In place of calculations or measurements, all entries below give a machine-learned model's estimate of what the named method would yield. Some random noise has been added.

ML-predicted HSE | a complex of a barium substitutional and a zinc substitutional in diamond cubic Si | binding energy (positive if they attract) (between neutral defects) | 1.9 eV
The table lists the ML-predicted r²SCAN interfacial segregation energy for Se on the Si sublattice at the interface between TaB₂ and Si(001) (remark: an idealized interface) as -1.6 eV.
Q: What is the ML-predicted HSE binding energy (positive if they attract) (between neutral defects) for the Ag-Cu pair (Ag_Si–Cu_Si) in zinc-blende Si₀.₅Ge₀.₅ (an ordered alloy)? A: 0.05 eV.
According to ML-predicted HSE, the pairing energy for neutral defects (positive = bound) for a pair made of a Cr interstitial and C substituting for S in 2H-tungsten disulphide (P6_3/mmc) equals 3.7 eV.
